Machine-learning estimates, not calculations

I4/mmm RbAgO(110) on Pna21 BeSiN2(100) by surrogate r²SCAN+rVV10 → work of separation 1.37 J/m²
SrGeTeO6(11-22)/RbTmO2(10-14) by surrogate r²SCAN+rVV10 → work of separation 0.91 J/m²
P4132 Mo3Al2C(110) on Cmcm Al2TiO5(010) by surrogate r²SCAN+rVV10 (remark: this method failed a lab check: work of separation) → work of separation 1.69 J/m²
Pm-3m ThRh3(110) on Immm CsS(011) by surrogate r²SCAN+rVV10 (remark: this method failed a lab check: work of separation) → work of separation 1.41 J/m²